Predictions of a model fitted to DFT (not calculations)

formula; space group; method; widest gap in the phonon density of states [cm-1]
LaBiSe3; Pnma; ML-r²SCAN+rVV10; 0